compound & space group & theory & states at the Fermi level [per eV per atom] \\
\hline
As2 Ba6 La3 P1 & P4mm & ML-r²SCAN & 0.568 \\
Ba5 In4 Sr4 & I4/m & ML-r²SCAN & 1.01 \\
AsPd4 & I4/m & ML-r²SCAN & 0.534 \\
Ga1 In4 Ir1 & I4/mcm & ML-r²SCAN & 0.411 \\
Ir1 Mg3 Nb3 Ni2 & P-62m & ML-r²SCAN & 0.691 \\
Ir9 Mg1 Ru2 & P4/mmm & ML-r²SCAN & 0.82 \\
Au1 Cu3 Ge1 & Cmcm & ML-r²SCAN & 0.287 \\
Ag1 Au2 La1 & C2/c & ML-r²SCAN & 0.468 \\